Estimated by a model fitted to DFT

{"compound": "cubic gallium phosphide", "system": "In-vacancy pair (InGa–VGa)", "method": "surrogate HSE06", "binding energy (positive if they attract) (In_Ga(0) + v_Ga(-2) → In_Ga–v_Ga(-2)) [eV]": 0.16}
{"compound": "HfZrO4", "space_group": "Pc", "system": "As on Hf's site next to As on Hf's site, an ordered alloy", "method": "ML-HSE06", "binding energy (positive if they attract) (As_Hf(-3) + As_Hf(-1) → As_Hf–As_Hf(-4)) [eV]": 0.26}
{"compound": "zinc-blende silicon carbide", "system": "C-Ti pair (CSi–TiC)", "method": "ML-predicted HSE06", "binding energy (positive if they attract) (C_Si(0) + Ti_C(0) → C_Si–Ti_C(0)) [eV]": 1.76}
{"compound": "α-quartz silica", "space_group": "P3_221, #154", "system": "vacancy-F pair (Vac_O–F_i)", "method": "ML-HSE06", "binding energy (positive if they attract) (between neutral defects) [eV]": 3.03}